Predictions of a model fitted to DFT for materials that may not exist:

ML-r²SCAN run on tetragonal Ba4MgCa4 (I4/mmm, No. 139) finished: predicted electronic band gap = 0.00 eV
ML-r²SCAN run on orthorhombic Ba3EuZn6Se10 (Pna21, No. 33) finished: bulk modulus B0 = 44.5 GPa
ML-HSE06+SOC run on SiGe (96.875% Ge)/SiGe (68.75% Ge) heterostructure, (001) orientation, at the in-plane lattice constant of Si (remark: this method failed a lab check) finished: ΔEv (Si0.03125Ge0.96875 relative to Si0.3125Ge0.6875) = 0.30 eV
ML-PBEsol+U run on Ag5Y5O13 (P1) finished: static εr = 21.1